Estimates, from a fitted model

For each compound: ML-estimated E_g [eV]; ML-estimated coefficient of thermal conductivity [W m⁻¹ K⁻¹]; ML-estimated shear modulus [GPa]
Ag6PBrO5 | 2.08 0.69 16.0
indium trichloride | 5.10 1.69 7.8
Rh(GaS2)3 | 2.21 2.97 28.1
magnesium tin phosphide (MgSnP2) | 1.92 7.8 28.4
lead tin oxide (Pb2.84Sn0.16O4) | 2.36 1.13 20.5
Cu6Ge6S24H12 (No. 148) | 2.46 2.16 16.7
Rb2MoP2S6 | 1.65 1.24 10.5
CuTi1.2Fe0.8S4 | 0.42 1.53 35.4